Within ML-r2SCAN+rVV10, TiN(001) on a NbC(001) substrate is found to have an interfacial separation of 2.45 Å.
TiAl(101) on a LaScO3(100) substrate was studied in ML-r2SCAN+rVV10, where its interfacial separation equals 1.38 Å.